Surrogate-model predictions

ML-estimated r2SCAN+rVV10 run on P4/mbm Nb3B2(100) on Pm-3m TiRe(110) finished: work of separation = 5.16 J/m²
ML-estimated r2SCAN+rVV10 run on Ti₂N(110) on top of Ti₃Al(101̄0) finished: work of separation = 3.73 J/m²
ML-estimated r2SCAN+rVV10 run on Ta₂C(011̄1) on top of Ta₅B₆(111) finished: work of separation = 4.01 J/m²
ML-estimated r2SCAN+rVV10 run on SrPd₂(100) on top of Zr₅Te₄(110) finished: work of separation = 1.6 J/m²
ML-estimated r2SCAN+rVV10 run on Fm-3m ScAs(100) on P-3m1 La2O2S(01-11) (remark: this method failed a lab check: work of separation) finished: work of separation = 1.28 J/m²
ML-estimated r2SCAN+rVV10 run on V₃B₂(110) on top of Sm₂O₂Se(011̄1) (remark: this method failed a lab check: work of separation) finished: work of separation = 2.67 J/m²
ML-estimated r2SCAN+rVV10 run on TiN(100) on top of HoTe(100) finished: work of separation = 1.12 J/m²
ML-estimated r2SCAN+rVV10 run on Cu(110) on top of SrSn(010) finished: work of separation = 1.55 J/m²
ML-estimated r2SCAN+rVV10 run on TiS₂(0001) on top of AgBr(100) finished: work of separation = 0.46 J/m²
ML-estimated r2SCAN+rVV10 run on PtSi(100) on top of PtS(100) (remark: this method failed a lab check: work of separation) finished: work of separation = 2.41 J/m²
ML-estimated r2SCAN+rVV10 run on TiSb₂(112) on top of NiSi₂(111) finished: work of separation = 1.55 J/m²
ML-estimated r2SCAN+rVV10 run on TaN(101̄0) [P6̄m2] on top of SnO₂(110) (remark: this method failed a lab check: work of separation) finished: work of separation = 1.3 J/m²
ML-estimated r2SCAN+rVV10 run on TiAl(001) on top of Ni₃Se₂(112̄0) finished: work of separation = 4.27 J/m²
ML-estimated r2SCAN+rVV10 run on RuO₂(110) on top of Ge₂As₂Te₅(0001) (remark: this method failed a lab check: work of separation) finished: work of separation = 0.56 J/m²
ML-estimated r2SCAN+rVV10 run on Nb₃B₂(100) on top of Cr₃Si(110) finished: work of separation = 5.89 J/m²
ML-estimated r2SCAN+rVV10 run on Cu(111) bonded to LaGaO₃(010) (orthorhombic perovskite structure) (remark: this method failed a lab check: a work of adhesion's change between two substrates) finished: work of separation = 1.96 J/m²
ML-estimated r2SCAN+rVV10 run on Nb₂GaC(0001) on top of CdF₂(110) (remark: this method failed a lab check: work of separation) finished: work of separation = 2.76 J/m²
ML-estimated r2SCAN+rVV10 run on In(110) on top of TaN(101̄0) [P6̄m2] finished: work of separation = 1.08 J/m²
ML-estimated r2SCAN+rVV10 run on MgSiN₂(010) on top of 4H SiC(112̄0) finished: work of separation = 4.17 J/m²
ML-estimated r2SCAN+rVV10 run on CaWO₄(001) on top of ZnAs(100) finished: work of separation = 0.46 J/m²
ML-estimated r2SCAN+rVV10 run on TaAs(001) on top of Fe₂B(001) finished: work of separation = 3.81 J/m²
ML-estimated r2SCAN+rVV10 run on bcc W(110) on top of RbLaSe₂(0001) (remark: this method failed a lab check: work of separation) finished: work of separation = 0.27 J/m²
ML-estimated r2SCAN+rVV10 run on hexagonal CdSe(112̄0) on top of Bi₂O₂Te(112) finished: work of separation = 0.36 J/m²
ML-estimated r2SCAN+rVV10 run on YGe₃(010) on top of LiTa₃O₈(110) (remark: this method failed a lab check: work of separation) finished: work of separation = 1.61 J/m²
ML-estimated r2SCAN+rVV10 run on Nb₂Se₃(101̄) on top of RuAl(100) finished: work of separation = 2.57 J/m²
ML-estimated r2SCAN+rVV10 run on LaPt₂(110) on top of ZnSe(110) (remark: this method failed a lab check: work of separation) finished: work of separation = 1.47 J/m²
ML-estimated r2SCAN+rVV10 run on Be(0001) on top of Ti₈C₅(011̄2) finished: work of separation = 2.99 J/m²
ML-estimated r2SCAN+rVV10 run on Fd-3m YIr2(110) on Pnma SrRuO3(100) finished: work of separation = 3.34 J/m²
ML-estimated r2SCAN+rVV10 run on Nb₄O₅(101) on top of Ag₂BaS₂(101̄1) (remark: this method failed a lab check: work of separation) finished: work of separation = 1.7 J/m²
ML-estimated r2SCAN+rVV10 run on Co₂FeAl(111) on top of Pt₂Si(101) finished: work of separation = 4.27 J/m²
ML-estimated r2SCAN+rVV10 run on P21/m Pt6Si5(001) on P213 CoSi(111) finished: work of separation = 3.87 J/m²
ML-estimated r2SCAN+rVV10 run on P63/mmc Ti2GaN(0001) on Pnma PdSi(111) finished: work of separation = 4.4 J/m²